compound; space group; system; theory; remark; result
Ba0.5Ca0.5Zr0.75Ge0.25O3/YSc0.5Al0.5O3 interface on LaLu0.75Y0.25O3(001); -; -; an ML model of a dielectric-dependent hybrid + spin-orbit coupling; this method failed a lab check; barrier height for electrons going from the first layer to the second layer 1.0 eV
TaRuGe2; I4/mmm; (110) surface; ML-r²SCAN; -; workfunction 4.5 eV